Neural-network predictions for real and hypothetical materials.

| Compound | Symmetry | Case | Theory | Remark | Transition level above valence band (0/-1) [eV] |
|---|---|---|---|---|---|
| CaSe (calcium selenide) | Fm-3m, #225 | Li_Ca | ML-r2SCAN+rVV10 with HSE06 band edges | further charges may be stable | 0.29 |